Estimates, from a fitted model

# ML-estimated ε_0
Fe$_{0.99}$Ni$_{0.01}$Se (P4/nmm, No. 129) is 15.4
Ti$_{0.15}$Sn$_{0.85}$PbO$_3$ is 100
CuLa2MoO6 (P21/c) is 23.0
BaGeS$_3$ is 10.5
Sr$_3$Y$_5$Nb$_3$O$_{18}$ is 27.5
Ca$_3$NiO$_4$ (Fm$\bar{3}$m, No. 225) is 12.2
Lu$_{0.5}$Yb$_{0.5}$Cl$_3$ is 6.3
RbBa(NO$_2$)$_3$ is 6.2
Ba$_2$ZrSi$_4$O$_{12}$ (P2$_1$/m, No. 11) is 8.6
Sr$_2$ZnTi$_2$O$_7$ is 43.7
Sr$_4$GdB$_3$O$_{10}$ is 10.7
ErNbCd$_2$O$_6$ is 25.3
Ba2As2H4O9 is 8.6
GdFeS$_3$ is 22.3
K$_5$SiP$_3$ is 10.6
Ca$_4$PrGa$_3$O$_{10}$ is 13.3
Ba2Sn3Br4F22 is 6.4
Al$_{0.99}$Fe$_{0.01}$HCl$_2$ is 4.67
RbScSnSe$_4$O$_{14}$ is 11.1
Ag$_{0.1}$K$_{0.9}$LiSi$_2$O$_5$ is 5.8
PbHf$_{0.08}$Ti$_{0.92}$O$_3$ is 119
P$_{0.2}$As$_{0.8}$ is 18.3
MgNb$_2$O$_8$Sn is 18.6
In2Li6S12Sm6Te3 is 17.5
Sr$_3$Ca$_2$Ta$_4$O$_{15}$ is 35.0
Sr$_2$ZnSi$_2$S$_7$ (P$\bar{4}$2$_1$m, No. 113) is 8.7
Sr$_3$FeNb$_3$O$_{12}$ is 29.0
Na$_{0.61}$Ag$_{1.39}$MoO$_4$ is 8.9
Dy$_2$Fe$_4$SO$_{12}$ is 17.4
Ba$_2$EuO$_6$Ta is 36.1
Sr$_3$MoS$_6$ is 13.6
KVMgO4 is 7.2